Machine-learning estimates for known or invented materials (not first-principles results)

When amorphous Sb46Ti6Se48 is calculated with ML-r2SCAN+rVV10 (remark: a learned potential made the glass), the formation energy per atom (E_form) is -0.21 eV/atom.